Estimated by a model fitted to DFT

compound, space group, system, theory, binding energy for (Pd_C-Sc_Si)[2+] formed from Pd_C[2+] + Sc_Si[0] (> 0 is attractive) [eV]
4H-SiC, P63mc, Pd on C's site next to Sc on Si's site, ML-HSE06, 1.81